ML-r²SCAN predicts that Sn2ZrCu2S5 (space group C2/m) has an electronic permittivity by r2SCAN of 13.6.